Estimates for ideal, clean interfaces

Q: What does surrogate r2SCAN+rVV10 give for a film of BaNiO₃(11-20) on BeF₂(10-10)?
A: The work of separation per unit area is 1.5 J/m^2.

Q: What does surrogate r2SCAN+rVV10 give for a film of Co₂Si(101) on V(110)?
A: The work of separation per unit area is 5.6 J/m^2.

Q: What does surrogate r2SCAN+rVV10 give for a film of ThRh₃(100) on hexagonal CdS(10-10) (remark: this method failed a lab check: work of separation)?
A: The work of separation per unit area is 2.4 J/m^2.

Task: estimate the surrogate r2SCAN+rVV10 result for a film of NiSi₂(111) on TiSi(001).
Answer: work of separation per unit area 2.9 J/m^2

Q: What does surrogate r2SCAN+rVV10 give for a film of Ti₂AlC(0001) on Sm₂O₂Te(103) (remark: this method failed a lab check: work of separation)?
A: The work of separation per unit area is 2.3 J/m^2.

Q: What does surrogate r2SCAN+rVV10 give for P63/mmc Zr(0001) on I4/mmm NbGa3(112)?
A: The work of separation per unit area is 3.5 J/m^2.

Q: What does surrogate r2SCAN+rVV10 give for I4/mmm Ba3In2O6(001) on P4/nmm PrOI(001)?
A: The work of separation per unit area is 0.3 J/m^2.

Task: estimate the surrogate r2SCAN+rVV10 result for a film of Cu(111) on TaRu(110).
Answer: work of separation per unit area 4.1 J/m^2

Q: What does surrogate r2SCAN+rVV10 give for a film of YAg(100) on CoF₂(100) (remark: this method failed a lab check: work of separation)?
A: The work of separation per unit area is 3.2 J/m^2.

Q: What does surrogate r2SCAN+rVV10 give for a film of ZnAl₂Se₄(100) on CaCN₂(01-12)?
A: The work of separation per unit area is 0.2 J/m^2.

Q: What does surrogate r2SCAN+rVV10 give for Fm-3m Pt(100) on I4/mcm BaTe2(112) (remark: this method failed a lab check: work of separation)?
A: The work of separation per unit area is 2.2 J/m^2.

Q: What does surrogate r2SCAN+rVV10 give for the Cd(0001)–HfO₂(111) (baddeleyite type) interface (remark: this method failed a lab check: a work of adhesion's change between two substrates)?
A: The interface separation energy is 0.5 J/m^2.

Q: What does surrogate r2SCAN+rVV10 give for a film of PtCoO₂(0001) on Na(111)?
A: The work of separation per unit area is 3.6 J/m^2.

Q: What does surrogate r2SCAN+rVV10 give for the Os(0001)–TiSi₂(111) (C54 type) interface (remark: this method has passed no lab check, and failed one on pairs that react)?
A: The interface separation energy is 4.1 J/m^2.

Q: What does surrogate r2SCAN+rVV10 give for a film of NbP(103) on RbO(011) (remark: this method failed a lab check: work of separation)?
A: The work of separation per unit area is 0.5 J/m^2.

Q: What does surrogate r2SCAN+rVV10 give for a film of bcc W(100) on ErMg(110)?
A: The work of separation per unit area is 3.7 J/m^2.